Task: estimate the ML-r²SCAN+rVV10 result for antimony(0001) on orthorhombic perovskite-type lanthanum scandate (001) (remark: this method failed a lab check).
Answer: work of separation 0.4 J/m²

Task: estimate the ML-r²SCAN+rVV10 result for AgMg(110) on orthorhombic perovskite-type strontium stannate (001) (remark: this method failed a lab check).
Answer: work of separation 1.9 J/m²

Task: estimate the ML-r²SCAN+rVV10 result for TiN(001) on Al2O3(0001) (corundum structure) (remark: this method failed a lab check).
Answer: work of separation 1.1 J/m²

Task: estimate the ML-r²SCAN+rVV10 result for Pb(111) on CaTiO3(100) (orthorhombic perovskite structure) (remark: this method failed a lab check).
Answer: work of separation 0.5 J/m²

Q: What does ML-r²SCAN+rVV10 give for tantalum(110) on N-terminated tantalum nitride (0001) (tungsten carbide type) (remark: this method failed a lab check)?
A: The work of separation is 6.3 J/m².

Task: estimate the ML-r²SCAN+rVV10 result for lithium(110) on silicon carbide (110) (zinc blende type) (remark: this method failed a lab check).
Answer: work of separation 2.3 J/m²

Q: What does ML-r²SCAN+rVV10 give for platinum(111) on antifluorite-type lithium oxide (110) (remark: this method failed a lab check)?
A: The work of separation is 1.3 J/m².

Q: What does ML-r²SCAN+rVV10 give for barium(110) on cubic perovskite-type SrVO₃(110) (remark: this method failed a lab check)?
A: The work of separation is 1.7 J/m².